Q: What does ML-r2SCAN+rVV10 give for SiO(SeO3) in P21/c, #14?
A: The effective mass of holes is 3.7 m_e.

Task: estimate the ML-r2SCAN+rVV10 result for Cs5BiO in Immm, #71.
Answer: effective mass of holes 0.97 m_e